Predictions of a model fitted to DFT for possibly hypothetical materials (not calculations):

Ti₆TaPd₉ (space group No. 151) | ML-DFT-r2SCAN | heat of formation: -0.54 eV/atom
Dy₂Ti₂O₇ (space group No. 36), (100) surface, from the bulk band edges | ML-DFT-r2SCAN (remark: 4f levels left out) | ionization potential: 5.89 eV